Machine-learning estimates for possibly hypothetical materials (not first-principles results).

LuVC4 (space group Cmmm) was studied in ML-r2SCAN meta-GGA, where its resistivity ρ at 300 K equals 43.2 μΩ·cm.
Within ML-r2SCAN meta-GGA, SrNiSn4 (space group Cmcm) is found to have a resistivity ρ at 300 K of 28.4 μΩ·cm.
Within ML-r2SCAN meta-GGA, Hf5InB8Pb (space group I-4m2) is found to have a resistivity ρ at 300 K of 18.1 μΩ·cm.
Within ML-r2SCAN meta-GGA, Sr3Al18Cu3As12Rh (space group Immm) is found to have a resistivity ρ at 300 K of 66 μΩ·cm.
Within ML-r2SCAN meta-GGA, LaSc3 (space group Fm-3m) is found to have a resistivity ρ at 300 K of 91 μΩ·cm.
NaCu4S3 (space group P4/mmm) was studied in ML-r2SCAN meta-GGA, where its resistivity ρ at 300 K equals 71 μΩ·cm.
ordered Sn0.25Si0.75 (space group Pm-3m) was studied in ML-DFT (PBEsol), where its resistivity ρ at 300 K equals 10.8 μΩ·cm.
Ba6Pt3Au (space group P2_1/m) was studied in ML-r2SCAN meta-GGA, where its resistivity ρ at 300 K equals 84 μΩ·cm.
Ru2AlGe (space group Pmma) was studied in ML-PBEsol with spin–orbit coupling, where its resistivity ρ at 300 K equals 6.9 μΩ·cm.
CaY2As2 (space group P4/mbm) was studied in ML-r2SCAN meta-GGA, where its resistivity ρ at 300 K equals 70 μΩ·cm.
Ag3Ga5 (space group Pmm2) was studied in ML-r2SCAN meta-GGA, where its resistivity ρ at 300 K equals 13.6 μΩ·cm.
Ru2PdPt9 (space group P4/mmm) was studied in ML-DFT (PBEsol), where its resistivity ρ at 300 K equals 27.6 μΩ·cm.
Within ML-DFT (PBEsol), Mn3Rh4Ga (space group Amm2) is found to have a resistivity ρ at 300 K of 37.9 μΩ·cm.
Within ML-r2SCAN meta-GGA, MnZr3N2 (space group P6_3/mmc) is found to have a resistivity ρ at 300 K of 83 μΩ·cm.
HfMn6Ge6 (space group P6/mmm) was studied in ML-DFT (PBEsol), where its resistivity ρ at 300 K equals 83 μΩ·cm.
Within ML-PBEsol with spin–orbit coupling, HfGe (space group P213) is found to have a resistivity ρ at 300 K of 38.0 μΩ·cm.
Within ML-r2SCAN meta-GGA, Zr2TaAlC2 (space group P63/mmc) is found to have a resistivity ρ at 300 K of 23.0 μΩ·cm.
Within ML-DFT (PBEsol), MgGaSnBi2 (space group P2/c) is found to have a resistivity ρ at 300 K of 51 μΩ·cm.
ordered Zr0.1875Ti0.8125 (space group Amm2) was studied in ML-r2SCAN meta-GGA, where its resistivity ρ at 300 K equals 104 μΩ·cm.
Within ML-r2SCAN meta-GGA, IrZn2Sb (space group P-3m1) is found to have a resistivity ρ at 300 K of 30.6 μΩ·cm.
Within ML-r2SCAN meta-GGA, V2Ni6Rh (space group C2/m) is found to have a resistivity ρ at 300 K of 34.3 μΩ·cm.
Within ML-r2SCAN meta-GGA, BaTa7O9 (space group P4/mmm) is found to have a resistivity ρ at 300 K of 31.5 μΩ·cm.
Within ML-r2SCAN meta-GGA, HfFe2SiGe (space group I4/mmm) is found to have a resistivity ρ at 300 K of 38.3 μΩ·cm.
Within ML-r2SCAN meta-GGA, PrYMg4Co4Sn2 (space group Immm) is found to have a resistivity ρ at 300 K of 67 μΩ·cm.